Learned estimates of DFT results for real and hypothetical materials:

Crystal; Symmetry; Functional; Result
Nb4Pd5Ru; P4/mmm; ML-r2SCAN; daylight through a 10 nm film 18.0 %
AlBaInS2Se4; Pmn21; ML-r2SCAN and r2SCAN+rVV10; refractive index 2.49
Ag8Au2Sn; C2/m; ML-r2SCAN; lowest plasmon 9.5 eV
Ag3Pt2Rh2; C2/m; ML-r2SCAN; lowest plasma frequency 3.09 eV
Cl4CsH2Rb; I422; ML-r2SCAN + SOC; conduction spin splitting 0.0 meV
CrO6PoSm; Pm; ML-r2SCAN; cohesive energy 5.06 eV/atom
Al4Au3La2Zr; P-4m2; ML-r2SCAN; resistivity times mean free path along worst axis 65 ×10⁻¹⁶ Ω m²
F6GaMo; R-3; ML-r2SCAN+U; electron density of states mass 1.30 m_e